ML-r²SCAN gives amorphous 61.6HfO₂–16.3La₂O₃–22.1TiO₂ (mol%) (remark: a learned potential made the glass) a total dielectric constant (electronic + ionic) of 22.0.
ML-r²SCAN predicts that amorphous 43.6TiO₂–16B₂O₃–28.2MgO–12.2P₂O₅ (mol%) (remark: a learned potential made the glass) has a total dielectric constant (electronic + ionic) of 10.4.
ML-r²SCAN gives amorphous S62Nb21La17 oxide (remark: a learned potential made the glass) a total dielectric constant (electronic + ionic) of 10.5.
ML-r²SCAN gives a-Bi₃₆Sb₂₃Se₄₁ (remark: a learned potential made the glass) a total dielectric constant (electronic + ionic) of 36.6.
ML-r²SCAN gives amorphous 68Ta₂O₅–32B₂O₃ (mol%) (remark: a learned potential made the glass) a total dielectric constant (electronic + ionic) of 13.7.
ML-r²SCAN gives a-La₀.₆Y₀.₂₄Si₀.₁₆O₁.₁₄₉N₀.₂₈₇ (remark: a learned potential made the glass) a total dielectric constant (electronic + ionic) of 23.0.
ML-r²SCAN predicts that amorphous 91.9TeO₂-8.1Ta₂O₅ (mol%) (remark: a learned potential made the glass) has a total dielectric constant (electronic + ionic) of 24.2.
ML-r²SCAN predicts that amorphous 35.6Al₂O₃–48.5ZrO₂–15.9Ta₂O₅ (mol%) (remark: a learned potential made the glass) has a total dielectric constant (electronic + ionic) of 15.5.
ML-r²SCAN gives amorphous 76.1ZrO₂–13.6Al₂O₃–10.2TiO₂ (mol%) (remark: a learned potential made the glass) a total dielectric constant (electronic + ionic) of 20.5.
ML-r²SCAN gives a-As₅₂Ge₁₄Se₃₄ (remark: a learned potential made the glass) a total dielectric constant (electronic + ionic) of 12.4.
ML-r²SCAN predicts that Ge₂₁As₁₇Ag₆₂ amorphous alloy (remark: a learned potential made the glass) has a total dielectric constant (electronic + ionic) of 22.3.
ML-r²SCAN gives amorphous 62.6La₂O₃-27.6SiO₂-9.8HfO₂ (mol%) (remark: a learned potential made the glass) a total dielectric constant (electronic + ionic) of 22.3.
ML-r²SCAN predicts that amorphous Ga56Se30Zn14 oxide (remark: a learned potential made the glass) has a total dielectric constant (electronic + ionic) of 10.2.
ML-r²SCAN gives amorphous 80.9SiO₂-12.8BaO-6.4Ta₂O₅ (mol%) (remark: a learned potential made the glass) a total dielectric constant (electronic + ionic) of 6.28.
ML-r²SCAN predicts that amorphous Si35S41Te24 (remark: a learned potential made the glass) has a total dielectric constant (electronic + ionic) of 6.30.
ML-r²SCAN gives amorphous La48Nb28Ta24 oxide (remark: a learned potential made the glass) a total dielectric constant (electronic + ionic) of 21.7.